Rough figures, taken from calculations and perturbed at random.

The approximate DFT-r2SCAN migration barrier for 3D percolation for V_Si-mediated B_Si diffusion in 3C-SiC (F-43m, charge state 0, unpaired electrons: 1) is about 6.78 eV.
Based on approximate DFT-HSE06, the migration barrier for 3D percolation for interstitial Be diffusion in zinc blende InP (F-43m, charge state +2) is estimated at 0.66 eV.
Density functional theory with approximate DFT-HSE06 puts the migration barrier for 3D percolation for Cl migration by the interstitial mechanism in Ge (Fd-3m, diamond-cubic, charge +1) at 1.7 eV.
Modelling La migration by the interstitial mechanism in Si2N2O (Cmc21, orthorhombic, charge +3) with approximate DFT-HSE06, one finds that the migration barrier Em in the [0 0 1] direction is 1.51 eV.
The approximate DFT-HSE06 migration barrier for 3D percolation for C migration by the interstitial mechanism in BN (F-43m, zinc-blende, charge 0) is 1.62 eV.
The migration barrier in the (0 0 1) plane that approximate DFT-r2SCAN assigns to interstitial Au diffusion in wurtzite AlN (P63mc, charge state -1) is about 0.46 eV.
The approximate DFT-HSE06 result for the migration barrier for 3D percolation of interstitial He diffusion in bixbyite In2O3 (Ia-3, charge state 0) is 1.0 eV.
